Predictions of a model fitted to DFT for real and hypothetical materials

ML-r2SCAN meta-GGA run on interface between Re3Cd and SiO2 (remark: a learned potential made the glass; this method failed a lab check) finished: effective work function (EWF) = 3.88 eV
ML-r2SCAN+U run on orthorhombic CrLi2O2 (Immm, No. 71) finished: effective mass of a hole (m*h) = 4.5 m0
ML-r2SCAN+rVV10 with HSE06 band edges run on hexagonal BN(0001)/CuGaS2(101) heterojunction, coincidence cell 2 finished: valence-band edge of the film above that of the substrate = -0.94 eV
ML-r2SCAN meta-GGA run on interface between V3Be and ZrO2 (remark: a learned potential made the glass) finished: work of separation W_sep without relaxation = 3.73 J m-2
ML-r2SCAN with HSE06 band edges run on SiGe(110)–Cd interface (remark: this method failed a lab check) finished: n-type barrier height = 0.86 eV
ML-r2SCAN meta-GGA run on tetragonal Mg23Ce6Si (P-4m2, No. 115) finished: plasma frequency = 1.87 eV
ML-r2SCAN+rVV10 run on triclinic B20H16S6P4O4 (P-1, No. 2) finished: electron effective mass = 3.4 m0
ML-r2SCAN meta-GGA run on orthorhombic Ga2Ru3Mn (Cmmm, No. 65) finished: incompressibility = 222 GPa
ML-r2SCAN meta-GGA run on Co3Ag2GePS8 (P-4) finished: effective mass of a hole (m*h) = 2.24 m0
ML-r2SCAN meta-GGA run on orthorhombic MoCa3N4 (Pbca, No. 61), (021) surface plane finished: valence band maximum below the vacuum level = 3.11 eV
ML-r2SCAN meta-GGA run on monoclinic Co5Al5Y14 (C2/m, No. 12) finished: predicted band gap = 0.00 eV
ML-HSE06 hybrid DFT run on cubic AlGa7As8 (F-43m, No. 216), As_i defect (remark: further charges may be stable) finished: charge-state transition level (+1/0) referenced to the VBM = 0.62 eV
ML-r2SCAN with HSE06 band edges run on rhombohedral AlGa3O6 (R-3, No. 148), Cd_Al defect, in the growth limit that most favours this defect (remark: further charges may be stable) finished: formation energy for EF in the middle of the band gap = 2.59 eV
ML-RPBE run on triclinic Pt2HgCaSe2O8 (P-1, No. 2), (121) surface plane finished: adsorption energy of atomic hydrogen at the GGA-RPBE level = -0.46 eV
ML-r2SCAN+rVV10 run on CaMg2Sb2(0001)/RbHoS2(0001) stack (remark: this method failed a lab check) finished: work of separation per unit area = 0.18 J m-2
ML-r2SCAN meta-GGA run on rhombohedral CuBF6 (R-3, No. 148) (remark: without LO-TO splitting) finished: ω_max(Γ) = 951 1/cm
ML-r2SCAN+U run on monoclinic Sr2SbMoS6 (P21/c, No. 14), Sb_Mo–Mo_Sb double antisite, charge: 0 finished: total energy change on exchanging the positions of two nearby atoms = 0.66 eV
ML-r2SCAN meta-GGA run on orthorhombic SnGe3O8 (Cmmm, No. 65), (010) surface plane finished: valence band maximum below the vacuum level = 7.90 eV
ML-r2SCAN meta-GGA run on monoclinic Be2GeON2 (C2, No. 5), (001) surface plane finished: surface formation energy = 2.15 J m-2
ML-RPBE run on orthorhombic Ir3B2 (Fdd2, No. 43), (151) surface plane finished: RPBE Ead(OH) = -0.36 eV
ML-r2SCAN+rVV10 with HSE06 band edges run on film of Ag(110) on Rb2P3(111) (remark: this method failed a lab check) finished: n-type barrier height = 0.65 eV
ML-r2SCAN+rVV10 run on amorphous Si0.48La0.36Te0.16O1.346N0.316 (remark: a learned potential made the glass) finished: energy of formation ΔEf = -2.70 eV/atom
ML-r2SCAN+rVV10 run on rhombohedral Bi6GeSe10 (R-3m, No. 166) finished: incompressibility = 36.3 GPa
ML-r2SCAN meta-GGA run on cubic SrCa7 (Fm-3m, No. 225) finished: predicted band gap = 0.00 eV
ML-r2SCAN with HSE06 band edges run on α-NbO5P, V_O defect, in the growth limit that most favours this defect (remark: further charges may be stable) finished: formation energy for EF in the middle of the band gap = -0.41 eV
ML-r2SCAN meta-GGA run on amorphous 32.5La2O3·26.2Al2O3·30.2SiO2·11.1TiO2 (remark: a learned potential made the glass) finished: per-atom formation energy = -3.38 eV/atom
ML-r2SCAN+rVV10 run on BaWO4(001) covered by La(111) (remark: this method failed a lab check) finished: interface separation energy = 1.10 J m-2
ML-DFT (PBEsol) run on hexagonal Co3Tb2Ge (P63/mmc, No. 194) finished: incompressibility = 133 GPa
ML-r2SCAN meta-GGA run on Be2Si2Sb3P (C2) finished: average linear thermal expansivity at T = 300 K = 5.6 ppm/K
ML-HSE06 + spin-orbit coupling run on In0.5Ga0.5As–AlAs0.5Sb0.5 heterointerface (substrate: In0.8125Al0.1875P(001)) (remark: this method failed a lab check) finished: valence-band edge of the first layer above that of the second layer = 0.00 eV
ML-r2SCAN meta-GGA run on BaGe3O6 (Cmmm) finished: predicted band gap = 2.06 eV
ML-r2SCAN meta-GGA run on trigonal BeMgSiC2 (P3m1, No. 156), (01-11) surface plane finished: surface formation energy = 1.62 J m-2